Estimated by a model fitted to DFT

Calculations on β-Ta2N(10-10) on a cubic ScB12(110) substrate with ML-estimated r2SCAN+rVV10 yield a work of separation of 4.5 J/m².